crystal & symmetry & theory & result \\
\hline
ordered Hf$_{0.25}$Zr$_{0.75}$Mn$_2$ & No. 160 & ML-r2SCAN & volume-normalized absorption cross section of a small nanosphere in water (700–1350 nm) 4.1 μm²/μm³ \\
Y4TiSi5 & P4/mmm & ML-r2SCAN & imaginary part of the interband dielectric function at 5 eV 9 \\